Compound; Symmetry; Theory; Estimated least direct gap [eV]
trigonal W2FeO6; P-31m, No. 162; ML-r2SCAN+rVV10; 0.54
tetragonal Li2RbAsSe4; I-42m, No. 121; ML-HSE06; 1.93
monoclinic OsBrClO6; P2_1/c, No. 14; ML-HSE06; 2.64
monoclinic P14H14Rh2O2N4; C2/c, No. 15; ML-HSE06; 1.90
Se11H12O6; P-1; ML-r2SCAN+rVV10; 1.84
triclinic Mn3Y2LaSe3O18; P-1, No. 2; ML-r2SCAN+U; 1.79
orthorhombic Bi2InRb9Te3S6; Pca2_1, No. 29; ML-HSE06; 2.53
monoclinic AgU8Li3Rb4Te20; P2_1, No. 4; ML-r2SCAN; 0.32
monoclinic Ti2Fe7O12; C2/c, No. 15; ML-r2SCAN+U; 0.88
triclinic RaGe6O13; P-1, No. 2; ML-r2SCANh; 4.56
rhombohedral RhCsGeSeS3; R-3, No. 148; ML-r2SCAN; 1.72
monoclinic GaInBr4; P2/c, No. 13; ML-r2SCAN+rVV10; 3.15
tetragonal Zn8Mg31PbS40; I4/m, No. 87; ML-HSE06; 2.79
Cs2Bi2MnSe5; Pnma; ML-r2SCAN+rVV10; 1.54
monoclinic PdK3F6; P2_1/c, No. 14; ML-HSE06; 3.06
monoclinic Mg3NaKO4; Cm, No. 8; ML-r2SCAN; 3.56
TiMn2Tl12O12; P1; ML-r2SCAN+rVV10; 0.91
orthorhombic Mo3Ni2Li2O12; P2_12_12_1, No. 19; ML-r2SCAN+U; 3.45
Mg4TiN4; Pnnm; ML-r2SCAN; 2.53
cubic AlLiK2F6; Fm-3m, No. 225; ML-r2SCAN; 8.50
Ba3AlHO4; P21/c; ML-HSE06; 5.27
V2FeRuAs2; Pm; ML-r2SCAN; 0.77
rhombohedral CaGeS2; R-3m, No. 166; ML-HSE06; 2.36
BaCa2(VO4)2; R-3m; ML-r2SCAN; 4.11
K6NiGe2O8; R3c; ML-r2SCAN+U; 2.90
orthorhombic SnInRbCl6; P2_12_12, No. 18; ML-r2SCAN+rVV10; 3.21
orthorhombic Sn7CuPb8O16; Amm2, No. 38; ML-r2SCANh; 1.70
Ba3TeS2; P-3m1; ML-r2SCAN+rVV10; 2.08
cubic AgNaRb2Cl6; Fm-3m, No. 225; ML-r2SCAN+rVV10; 0.57
tetragonal Ba8P5I; I-4, No. 82; ML-r2SCAN+rVV10; 1.47
rhombohedral BiSbS3; R3m, No. 160; ML-HSE06; 1.12
La6Y4Se15; P43212; ML-HSE06; 1.62